# Estimates from a network trained on simulations (not simulated directly)

With ML-r2SCAN meta-GGA, we obtain for BaZrAu3 intermetallic (space group Cmcm, orthorhombic) a figure of merit ρ0λ of 22.0 ×10⁻¹⁶ Ω m².